Surrogate-model predictions

Formula, Space group, Case, Theory, Result
β-Ga2O3, -, B on Ga's site next to interstitial O, estimated HSE06, pair binding energy (B_Ga(0) + O_i(-2) → B_Ga–O_i(-2)) 0.63 eV
alpha-Al2O3, R-3c, Ti_Al-Ni_i pair, ML-HSE06, fixed-charge binding energy for Ti_Al(+1) + Ni_i(+1) → Ti_Al–Ni_i(+2) -0.33 eV